Formula & Symmetry & System & Theory & Remark & Result \\
\hline
Al$_6$Ge$_5$(10$\bar{1}$1) [R$\bar{3}$c] on a Ta$_3$N$_5$(110) [Cmcm] substrate & - & - & ML-r2SCAN+rVV10 & - & dipole potential step across the interface 0.3 eV \\
Ga$_{15}$Co$_8$Cu$_2$TeIr$_4$ & #164 & - & ML-r²SCAN & - & CIELAB lightness L* 76 \\
Mn6V3GeIr2Pd & P3m1 & - & ML-r²SCAN & - & calculated density 10 g cm⁻³ \\
Zn$_8$(NH$_2$)$_8$ClF$_7$ & #1 & - & ML-r2SCAN shifted to the HSE06 gap & - & long-wavelength birefringence 0.017 \\
Ho1 Pt4 Sc1 Si2 & Amm2 & - & ML-r²SCAN & - & universal anisotropic index 0.5 \\
Be$_3$Y$_2$Si$_6$O$_{18}$ & #192 & - & ML-r²SCAN & - & E-modulus 177 GPa \\
MgCa7O8 & P3m1 & - & ML-r2SCAN + SOC & - & spin-splitting coefficient α$_{VB}$ 0.014 eV Å \\
RbLi6NpO6 & R-3m & - & ML-r²SCAN & - & energy advantage of parallel spin alignment over the best alternative arrangement 0 meV per magnetic atom \\
La9Mg4Zn3InSn5 & R-3m & - & ML-r²SCAN & - & elastic stiffness C12 31 GPa \\
KAlH2 & Pbca & - & ML-r²SCAN & - & c-axis hole effective mass 1.1 m0 \\
BaSmY2Fe & P4/mmm & - & ML-r²SCAN & 4f moments left out & max. atomic-sphere spin moment m$_s$ 1.6 μ_B \\
Sr$_3$Ta$_2$MoO$_9$ & #164 & - & ML-r2SCAN+U & - & E-modulus 229 GPa \\
Ni9Al2P & I-4m2 & - & ML-r²SCAN & - & B 211 GPa \\
Fm-3m Pt(111) on R3c BaB2O4(11-20) & - & - & ML-r2SCAN+rVV10 with HSE06 band edges & this method failed a lab check & barrier height Φ$_{Bp}$ 3.1 eV \\
CsEr$_2$Cu$_3$Se$_5$ & #63 & - & ML-r²SCAN & - & E-modulus 75 GPa \\
Gd2SnBr2 & P-3m1 & - & ML-r2SCAN+rVV10 shifted to the HSE06 gap & - & long-wavelength birefringence 1.1 \\
RaZrF$_6$ & #67 & native F interstitial, growth conditions most conducive to defect formation & ML-r2SCAN with HSE06 band edges & further charges may be stable & formation energy E$_f$ of the defect with charge +1 for a Fermi level at the top of the valence band 0.6 eV \\
Y$_2$Co$_4$GaAl & #164 & - & ML-r²SCAN & - & reflectivity at the dip wavelength 47 % \\
Fm-3m SrF2(110) on P21/c TaON(111) & - & - & ML-r2SCAN+rVV10 & - & dipole potential step across the interface -1.9 eV \\
Ta9Al3NiPt3 & Pnma & - & ML-r²SCAN & - & elastic stiffness C66 100 GPa \\
NiHfTe & #14 & - & ML-r2SCAN+rVV10 & - & atomization energy per atom 5.4 eV/atom \\
tungsten disilicide (001) [I4/mmm]/thallium hexachloroplatinate (110) [Fm3̄m] contact & - & - & ML-r2SCAN+rVV10 with HSE06 band edges & this method failed a lab check & barrier height Φ$_{Bp}$ 2.1 eV \\
LaIr2AlSn & P4/nmm & - & ML-r²SCAN & - & reflectivity at 450 nm 50 % \\
Ac$_2$UAs$_2$N$_2$ & #12 & - & ML-r2SCAN + SOC & - & r²SCAN energy gap with spin-orbit interaction 0.5 eV \\